Estimates, from a fitted model

For each compound: ML-estimated microhardness [GPa]; ML-estimated mean atomic volume [Å³/atom]; ML-estimated Debye characteristic temperature [K]; ML-estimated enthalpy of formation [eV/atom]; ML-estimated temperature of fusion [K]
CoNiBPd: 6.9, 10.51, 370, -0.22, 1321
LaSeP: 3.95, 24.5, 290, -1.70, 1826
LaFeGe [P4/nmm, no. 129]: 6.2, 21.1, 250, -0.57, 1530
Y₂Sb₃: 3.29, 27.5, 240, -0.99, 1661
NiGeBCo₂: 7.9, 10.25, 430, -0.29, 1275
Cu₁.₁Pt₀.₈₃Pd₀.₁₂₆In₀.₀₁₄Bi₀.₉₇S₂.₉₆: 1.52, 20.3, 210, -0.40, 1044
W₀.₈₂Mn₂.₁₈: 8.4, 12.85, 390, 0.01, 1821
Sc₂Fe₄BPd₂: 7.4, 13.60, 370, -0.47, 1480